Properties predicted by machine learning for possibly hypothetical materials.

With ML-DFT-r2SCAN, we obtain for the (010) surface of Pt2MgAs in Pmna a surface formation energy of 0.92 J m⁻².
With ML-DFT-r2SCAN, we obtain for monoclinic CaMgBe4P4(001) in P2/m, No. 10 a surface formation energy of 0.64 J m⁻².
With ML-DFT-r2SCAN, we obtain for monoclinic MgInF5(100) in C2/c, No. 15 a surface formation energy of 0.54 J m⁻².
Calculations on the (0001) surface of KHoS2 in R-3m with ML-r2SCAN+rVV10 yield a surface formation energy of 0.67 J m⁻².
Calculations on monoclinic AgCuGaBS4(010) in Pc, No. 7 with ML-r2SCAN+rVV10 yield a surface formation energy of 0.53 J m⁻².
Calculations on tetragonal Y12ScIn3(103) in P4/mmm, No. 123 with ML-DFT-PBEsol yield a surface formation energy of 1.10 J m⁻².
With ML-DFT-r2SCAN, we obtain for monoclinic La4RuGe4(112) in C2/m, No. 12 a surface formation energy of 0.85 J m⁻².
With ML-DFT-r2SCAN, we obtain for orthorhombic BaWRe2N6(015) in Amm2, No. 38 a surface formation energy of 1.28 J m⁻².
Calculations on the (100) surface of Pb2(CO3)F2 in Pbcn with ML-DFT-r2SCAN yield a surface formation energy of 0.31 J m⁻².
With ML-DFT-r2SCAN, we obtain for trigonal V5Cr4Ir(0001) in P-3m1, No. 164 a surface formation energy of 2.90 J m⁻².
With ML-DFT-r2SCAN, we obtain for orthorhombic Ba2Mg3MnSi2Au2(113) in Fmm2, No. 42 a surface formation energy of 0.77 J m⁻².
Calculations on rhombohedral RhPt4Cu2(11-20) in R-3m, No. 166 with ML-DFT-PBEsol yield a surface formation energy of 2.06 J m⁻².
Calculations on trigonal BaTiWO6(11-21) in P3, No. 143 with ML-DFT-r2SCAN yield a surface formation energy of 0.65 J m⁻².
Calculations on trigonal TaNbC(0001) in P3m1, No. 156 with ML-DFT-r2SCAN yield a surface formation energy of 2.83 J m⁻².
With ML-DFT-r2SCAN, we obtain for triclinic Na2NS3(001) in P-1, No. 2 a surface formation energy of 0.17 J m⁻².
With ML-DFT-r2SCAN, we obtain for hexagonal YAgSn(10-10) in P-62m, No. 189 a surface formation energy of 1.25 J m⁻².